Task: estimate the ML-HSE result for Ge21Si12Sb15Se52 glass (remark: a learned potential made the glass).
Answer: estimated gap without tail states 1.92 eV

Task: estimate the ML-HSE result for 54.2SrO·32.8SiO2·13Al2O3 glass (remark: a learned potential made the glass).
Answer: estimated gap with tail states 5.08 eV